# A fitted model's guesses for possibly hypothetical materials (not calculations)

formula	method	remark	n-type Schottky barrier height [eV]
1L-SnS in contact with NbC(100)	ML-r2SCAN+rVV10 with HSE06 band edges	this method failed a lab check	0.60
1L-GaS in contact with Tl(10-10)	ML-r2SCAN+rVV10 with HSE06 band edges	this method failed a lab check	0.36
1L-ZrS3 in contact with VSe2	ML-r2SCAN+rVV10 with HSE06 band edges	this method failed a lab check	0.55
1L-PdSe2 in contact with WSi2(110)	ML-r2SCAN+rVV10 with HSE06 band edges	this method failed a lab check	0.87
monolayer PdS2 on Ti3C2Cl2	ML-r2SCAN+rVV10 with HSE06 band edges	this method failed a lab check	0.64
1L-SnSe2 in contact with Ir(100)	ML-r2SCAN+rVV10 with HSE06 band edges	this method failed a lab check	0.27
1L-phosphorene in contact with TiS2	ML-r2SCAN+rVV10 with HSE06 band edges	this method failed a lab check	1.31
monolayer SnSe on Pd(111)	ML-r2SCAN+rVV10 with HSE06 band edges	this method failed a lab check	0.71
1L-WSSe (S side down) in contact with Ni(100)	ML-r2SCAN+rVV10 with HSE06 band edges	this method failed a lab check	0.70
1L-WSSe (S side down) in contact with PdTe2	ML-r2SCAN+rVV10 with HSE06 band edges	this method failed a lab check	0.77
1L-PtSe2 in contact with AuAl2(111)	ML-r2SCAN+rVV10 with HSE06 band edges	this method failed a lab check	0.88
1L-MoSi2N4 in contact with As(01-12)	ML-r2SCAN+rVV10 with HSE06 band edges	this method failed a lab check	0.78
1L-ZrS2 in contact with Tl(0001)	ML-r2SCAN+rVV10 with HSE06 band edges	this method failed a lab check	0.28
1L-MoSe2 in contact with Cu(100)	ML-r2SCAN+rVV10 with HSE06 band edges	this method failed a lab check	0.67
1L-α-In2Se3 (tetrahedral In down) in contact with TaN(110)	ML-r2SCAN+rVV10 with HSE06 band edges	this method failed a lab check	0.47
1L-WSi2N4 in contact with Ni(111)	ML-r2SCAN+rVV10 with HSE06 band edges	this method failed a lab check	0.78
1L-GaSe in contact with Au(100)	ML-r2SCAN+rVV10 with HSE06 band edges	this method failed a lab check	0.99
monolayer ZrNCl on Fe(110)	ML-r2SCAN+rVV10 with HSE06 band edges	this method failed a lab check	0.07
1L-GaTe in contact with Sn(100)	ML-r2SCAN+rVV10 with HSE06 band edges	this method failed a lab check	0.64
1L-MoSSe (Se side down) in contact with TiSe2	ML-r2SCAN+rVV10 with HSE06 band edges	this method failed a lab check	1.67
monolayer α-In2Se3 (tetrahedral In down) on NiAl(110)	ML-r2SCAN+rVV10 with HSE06 band edges	this method failed a lab check	0.56
1L-GaS in contact with Pt(110)	ML-r2SCAN+rVV10 with HSE06 band edges	this method failed a lab check	1.03
1L-Bi2Te3 in contact with PdTe2	ML-r2SCAN+rVV10 with HSE06 band edges	this method failed a lab check	-0.37
1L-BiOCl in contact with graphite	ML-r2SCAN+rVV10 with HSE06 band edges	this method failed a lab check	-0.01